{"compound": "Hf–Ge–Te glass (31 at.% Hf, 22 at.% Ge and 47 at.% Te)", "method": "ML-r²SCAN+rVV10", "remark": "a learned potential made the glass", "density [g cm⁻³]": 7.97}
{"compound": "AlAs0.5625P0.4375/AlAs0.125P0.875 on AlAs0.4375P0.5625(001)", "method": "ML-HSE06 + SOC", "remark": "this method failed a lab check", "valence band discontinuity ΔEv (positive if higher in AlAs0.5625P0.4375) [eV]": 0.21}
{"compound": "Hf0.67Ba0.19Zr0.14Ox glass", "method": "ML-r²SCAN", "remark": "a learned potential made the glass", "static dielectric constant": 17.7}
{"compound": "BaBeB4O8", "space_group": "P63mc, hexagonal", "system": "V_{Be} center, in the growth that favours it most", "method": "ML-r²SCAN with HSE06 band edges", "remark": "further charges may be stable", "midgap formation energy [eV]": -0.48}
{"compound": "Ru", "space_group": "P63/mmc, hexagonal", "system": "dilute Cr solute", "method": "ML-r²SCAN", "enthalpy of dissolution of the solute from its elemental form [eV]": 0.19}
{"compound": "Sb–Te glass (52 at.% Sb and 48 at.% Te)", "method": "ML-r²SCAN+D3", "remark": "a learned potential made the glass", "estimated gap without tail states [eV]": 0.91}
{"compound": "Nb15C8As", "space_group": "Cm", "method": "ML-r²SCAN", "estimated bandgap [eV]": 0.00}
{"compound": "Ba2MgPO6", "space_group": "Fm-3m, cubic", "method": "ML-HSE", "estimated bandgap [eV]": 0.00}
{"compound": "silicon-carbon-nitrogen glass (39 at.% Si, 38 at.% C and 23 at.% N, 3.053 g/cc)", "method": "ML-r²SCAN+rVV10", "remark": "a learned potential made the glass", "E_form [eV/atom]": -0.16}
{"compound": "ZrCo3Si2", "space_group": "P6/mmm", "system": "(10-11) surface", "method": "ML-r²SCAN", "surface energy per unit area [J m-2]": 2.42}
{"compound": "SiO2(01-11) [P3221]/MnPS3(001) [C2/m] interface", "method": "ML-r²SCAN+rVV10", "remark": "this method failed a lab check", "work of interfacial separation [J m-2]": 0.32}
{"compound": "ML α-In2Se3 (octahedral In down)/In(101)", "method": "ML-r²SCAN+rVV10 with HSE06 band edges", "remark": "this method failed a lab check", "Schottky barrier to the conduction band [eV]": -0.55}